Machine-learning estimates, not calculations

formula  theory  remark  work of separation [J m-2]
I-42d AgInTe2(110) on F-43m TbNiSb(110)  ML-predicted r2SCAN+rVV10  -  1.37
P63/mmc Pt2Si3(0001) on P43212 Cu2S(102)  ML-predicted r2SCAN+rVV10  this method failed a lab check: work of separation  1.74
cubic CuI(110) on orthorhombic CsO(011)  ML-predicted r2SCAN+rVV10  -  0.26
tetragonal CuGaSe₂(110) on tetragonal Pb₂ZrTiO₆(100) [perovskite (110)]  ML-predicted r2SCAN+rVV10  -  0.83
Ce(111) on RuO2(110) (rutile structure)  ML-predicted r2SCAN+rVV10  this method has passed no lab check, and failed one on pairs that react  5.13
hexagonal NiSb(0001) on rhombohedral ScAlCO(011̄2)  ML-predicted r2SCAN+rVV10  this method failed a lab check: work of separation  2.01
cubic PmPo(100) on B2 YbIn(111)  ML-predicted r2SCAN+rVV10  -  1.34
tetragonal BiOBr(001) on rhombohedral NaRhO₂(101̄4)  ML-predicted r2SCAN+rVV10  -  0.5
tetragonal MgF₂(110) on orthorhombic PtO₂(100)  ML-predicted r2SCAN+rVV10  -  0.67
tetragonal Cs₂HgO₂(110) on rhombohedral Cs₂O(101̄4)  ML-predicted r2SCAN+rVV10  -  0.38
hcp Er(0001) on rhombohedral BiI₃(0001)  ML-predicted r2SCAN+rVV10  this method failed a lab check: work of separation  1.73
orthorhombic SrSnO₃(101) on PbFCl-type LaSF(101)  ML-predicted r2SCAN+rVV10  -  1.47
C2221 Y3TaO7(010) on R-3c LaAlO3(01-12)  ML-predicted r2SCAN+rVV10  -  1.98
hexagonal MgB₂(101̄1) on orthorhombic FeAl₆(100)  ML-predicted r2SCAN+rVV10  -  2.28
P42/n Zr3Si(100) on Pm-3m YMg(110)  ML-predicted r2SCAN+rVV10  -  2.49
full-Heusler Co₂FeAl(111) on cubic VN(100)  ML-predicted r2SCAN+rVV10  -  3.55
B-terminated aluminium diboride-type AlB₂(0001)/CuPd(110) interface  ML-predicted r2SCAN+rVV10  this method has passed no lab check, and failed one on pairs that react  3.29
cubic V₃Si(100) on cubic SnTe(110)  ML-predicted r2SCAN+rVV10  this method failed a lab check: work of separation  2.16
cubic AuZn(100) on tetragonal Ta₂Ni(101)  ML-predicted r2SCAN+rVV10  -  3.96
cubic RbCl(100) on cubic Cs₂PbCl₆(100)  ML-predicted r2SCAN+rVV10  -  0.15
L12 ScRh₃(111) on α-B₆O(0001)  ML-predicted r2SCAN+rVV10  this method failed a lab check: work of separation  4.53
CrB-type NiB(010) on tetragonal Mo₂N(101)  ML-predicted r2SCAN+rVV10  -  3.91
Pm-3m SrHg(111) on Pm-3m TaIr3(111)  ML-predicted r2SCAN+rVV10  -  2.6
P213 RhSi(100) on I4/mcm Nb5Si3(110)  ML-predicted r2SCAN+rVV10  -  3.68